These calculated values have been blurred a little, so none is exact

Calculations on the (F(O)–O(i)) defect complex in ferroelectric orthorhombic HfO2 with approximate hybrid DFT (HSE06) (remark: the host may rearrange around F_O–O_i(-3)) yield a binding energy (positive if they attract) (Fermi level at the conduction band's bottom) of 1.06 eV.